Tc2Au4N (P63/mmc); ML-DFT (r2SCAN); shear modulus: 45.6 GPa